These calculated values have been blurred a little, so none is exact

{"compound": "HfZrO4", "system": "N interstitial with charge +3, ordered ferroelectric", "method": "approximate r2SCAN", "diffusion barrier (along [1 -1 0]) [eV]": 0.84}
{"compound": "wurtzite GaN", "system": "complex of a Zn atom occupying a Ga site and a Li atom at an interstitial site", "method": "approximate HSE06", "complex binding energy with E_F at mid-gap [eV]": 0.1}
{"compound": "wurtzite AlN", "space_group": "P63mc", "system": "nearest-neighbour pair of Hf occupying one Al site and Ca on the Al sublattice", "method": "approximate HSE06", "+2/+1 charge-state transition energy above the VBM [eV]": 0.05}
{"compound": "monoclinic HfO2", "system": "Si on Hf's site next to Ti on Hf's site", "method": "approximate HSE06", "remark": "the host may rearrange around Si_Hf–Ti_Hf(+2)", "+2/+1 charge-state transition energy above the VBM [eV]": 0.2}
{"compound": "ZrO2", "system": "Mn interstitial in charge state +3, monoclinic, unpaired electrons: 4", "method": "approximate r2SCAN", "migration barrier (along [1 0 1]) [eV]": 2.82}
{"compound": "3C-SiC", "system": "vacancy of Si next to interstitial H", "method": "approximate HSE06", "remark": "v_Si–H_i(+1) can rearrange into a lower defect; v_Si–H_i can rearrange into a lower defect", "ε(+1/0) above the valence band maximum [eV]": 0.07}
{"compound": "rhombohedral perovskite LaAlO3", "system": "complex of substitutional Mg on the Al sublattice and Sr at a La site", "method": "approximate HSE06", "0/-2 ionization level above the VBM [eV]": 0.76}
{"compound": "α-Al2O3", "system": "C_O-Hf_Al pair", "method": "approximate HSE06", "binding energy of the neutral pair [eV]": 4.41}
{"compound": "wurtzite BeO", "system": "+4 state of Hf on interstitial sites", "method": "approximate r2SCAN", "migration barrier (within the (0 0 1) plane) [eV]": 2.11}
{"compound": "h-BN", "space_group": "P63/mmc", "system": "O_N substitutional defect as a nearest neighbour of the Si_B substitutional defect", "method": "approximate HSE06", "remark": "O_N–Si_B(-2) may not be converged", "equilibrium binding energy at the conduction band's bottom [eV]": 2.27}
{"compound": "ZnS", "space_group": "F-43m", "system": "Si_Zn–V_Zn pair carrying total charge 0, zinc-blende", "method": "approximate r2SCAN", "activation energy for migration (in all three dimensions) [eV]": 2.36}
{"compound": "α-quartz SiO2", "system": "C on Si's site next to Zr on Si's site", "method": "approximate HSE06", "remark": "C_Si–Zr_Si(-2) has rearranged away from the named sites; the host may rearrange around C_Si–Zr_Si(-2); some electrons of C_Si(-2) may be the host's own; the host may rearrange around C_Si(-2)", "association energy for C_Si(-2) + Zr_Si(0) → C_Si–Zr_Si(-2) [eV]": 2.83}
{"compound": "β-Si3N4", "system": "Hf substituting for Si paired with a Si atom occupying a N site", "method": "approximate HSE06", "remark": "Hf_Si–Si_N(+4) may not be converged; Hf_Si–Si_N(+3) may not be converged", "+4/+3 level below the conduction band minimum [eV]": 5.3}
{"compound": "SnO", "space_group": "P4/nmm", "system": "interstitial Mg diffusion, tetragonal, charge +2", "method": "approximate HSE06", "remark": "r2SCAN's barrier changed by +0.50 eV from the smaller supercell to the larger, so it may not be converged in the cell's size", "kinetic barrier to long-range diffusion (in all three dimensions) [eV]": 1.58}
{"compound": "zinc-blende GaAs", "system": "Mg substituting for Ga next to one H atom in an interstitial position", "method": "approximate HSE06", "binding energy (positive if they attract) (Mg_Ga(-1) + H_i(+1) → Mg_Ga–H_i(0)) [eV]": 0.29}
{"compound": "bixbyite Y2O3", "system": "nearest-neighbour configuration of the Si-on-Y substitution and Si occupying one Y site", "method": "approximate HSE06", "remark": "the host may rearrange around Si_Y–Si_Y(+4)", "+4/+3 level below the conduction band minimum [eV]": 5.46}
{"compound": "zinc-blende BAs", "system": "C on As's site next to C on As's site", "method": "approximate HSE06", "charge-conserving binding energy for C_As(-1) + C_As(-1) → C_As–C_As(-2) [eV]": -0.67}
{"compound": "alpha-Ge", "system": "F interstitial", "method": "approximate HSE06", "+1/-1 level below the conduction band minimum [eV]": 0.53}
{"compound": "wurtzite ZnO", "system": "Zn vacancy beside a vacant O site", "method": "approximate HSE06", "Fermi-level-dependent binding energy at the valence band's top [eV]": 0.48}
{"compound": "c-In2O3", "system": "single In vacancy next to a single F atom replacing O", "method": "approximate HSE06", "E_B (neutral) [eV]": 1.49}
{"compound": "β-Ga2O3", "space_group": "C2/m", "system": "Al occupying one Ga site next to C at a site normally held by O", "method": "approximate HSE06", "fixed-charge binding energy (q = -2) [eV]": -0.67}
{"compound": "rock-salt MgO", "system": "single N atom replacing O paired with Na at a site normally held by Mg at nearest-neighbour distance", "method": "approximate HSE06", "remark": "N_O–Na_Mg(+4) may not be converged; N_O(+4) may not be converged", "complex binding energy, N_O(+4) + Na_Mg(0) → N_O–Na_Mg(+4) [eV]": 2.3}
{"compound": "LiTaO3", "space_group": "R3c", "system": "mobile interstitial In in charge state +3, rhombohedral", "method": "approximate r2SCAN", "energy barrier for diffusion (excluding formation) (within the (0 0 1) plane) [eV]": 3.56}
{"compound": "bixbyite Sc2O3", "system": "Cu atom at an interstitial site with charge +2, unpaired electrons: 1", "method": "approximate r2SCAN", "energy barrier for diffusion (excluding formation) (in all three dimensions) [eV]": 1.32}
{"compound": "silicon", "system": "substitutional indium on the silicon sublattice next to substitutional nitrogen on the silicon sublattice", "method": "approximate HSE06", "binding energy (positive if they attract) (between neutral defects) [eV]": 1.68}
{"compound": "Ti", "system": "N atom at an interstitial site, hcp", "method": "approximate r2SCAN", "hopping barrier for long-range diffusion (in all three dimensions) [eV]": 2.52}
{"compound": "zinc-blende GaP", "system": "Si substituting for Ga in the first coordination shell of the H interstitial", "method": "approximate HSE06", "equilibrium binding energy at the valence band's top [eV]": -0.26}
{"compound": "zinc-blende CdTe", "system": "complex of In substituting for Cd and a missing Te atom", "method": "approximate HSE06", "defect-pair binding energy for In_Cd(+1) + v_Te(0) → In_Cd–v_Te(+1) [eV]": 0.55}